Surrogate-model predictions for real and hypothetical materials

crystal, space group, method, distance to the next conduction band of its spin [eV]
Rb2BaVSnGeF12, P3m1, ML-r2SCAN+U, 0.55
Eu2H3I, P-3m1, ML-r²SCAN, 0.40